* IrLa3Ca [P-1]: ML-DFT (r2SCAN) ε_2 at 1 eV excluding the intraband (Drude) term 35.0
* MoOsBe4 [F-43m]: ML-DFT (r2SCAN) ε_2 at 1 eV excluding the intraband (Drude) term 34.8
* Fe5Ti4 [C2/m]: ML-DFT (r2SCAN) ε_2 at 1 eV excluding the intraband (Drude) term 37.1
* Pd6NbZr [Cmc21]: ML-DFT (r2SCAN) ε_2 at 1 eV excluding the intraband (Drude) term 26.4
* RhSc2Sb [P21/m]: ML-DFT (r2SCAN) ε_2 at 1 eV excluding the intraband (Drude) term 30.1
* Hf2Mn6N [P63/mcm]: ML-DFT (r2SCAN) ε_2 at 1 eV excluding the intraband (Drude) term 35.1
* Al4HfSr [Pmma]: ML-DFT (r2SCAN) ε_2 at 1 eV excluding the intraband (Drude) term 26.0
* CuV9Al3Ta3 [Pmmm]: ML-DFT (r2SCAN) ε_2 at 1 eV excluding the intraband (Drude) term 44.8
* Sc4Ag3 [R-3m]: ML-DFT (r2SCAN) ε_2 at 1 eV excluding the intraband (Drude) term 28.8
* Bi2Th2YAs3O8 [P4/mmm]: ML-DFT (r2SCAN) ε_2 at 1 eV excluding the intraband (Drude) term 2.17
* Al5PtRhLa [Imm2]: ML-DFT (r2SCAN) ε_2 at 1 eV excluding the intraband (Drude) term 34.1
* IrCu2Zr [P4/mmm]: ML-DFT (r2SCAN) ε_2 at 1 eV excluding the intraband (Drude) term 15.8
* V5SiSb3 [P63/mcm]: ML-DFT (r2SCAN) ε_2 at 1 eV excluding the intraband (Drude) term 35.1
* Ni3RuCo2 [P6/mmm]: ML-DFT (r2SCAN) ε_2 at 1 eV excluding the intraband (Drude) term 59
* La3Y9Sb4P2Se6 [P4mm]: ML-r2SCAN+rVV10 ε_2 at 1 eV excluding the intraband (Drude) term 6.2
* Ca3Al4Zn6Si2Rh3 [P4mm]: ML-DFT (r2SCAN) ε_2 at 1 eV excluding the intraband (Drude) term 34.4
* Ag3GeF6 [Pnnm]: ML-DFT (r2SCAN) ε_2 at 1 eV excluding the intraband (Drude) term 0.459
* Co14AlMn [Fm-3m]: ML-DFT (r2SCAN) ε_2 at 1 eV excluding the intraband (Drude) term 36.0
* Sc2AuGa3 [P3m1]: ML-DFT (r2SCAN) ε_2 at 1 eV excluding the intraband (Drude) term 24.9
* GaIrMgSr [R3m]: ML-DFT (r2SCAN) ε_2 at 1 eV excluding the intraband (Drude) term 21.2
* Cu2GaSn [Amm2]: ML-DFT (r2SCAN) ε_2 at 1 eV excluding the intraband (Drude) term 41.8
* La8As3Te4S [R-3m]: ML-DFT (r2SCAN) ε_2 at 1 eV excluding the intraband (Drude) term 7.2
* Sn4Au3ScSr2 [P-4m2]: ML-DFT (r2SCAN) ε_2 at 1 eV excluding the intraband (Drude) term 20.1
* ZnAu3W3 [P63/m]: ML-DFT (r2SCAN) ε_2 at 1 eV excluding the intraband (Drude) term 39.3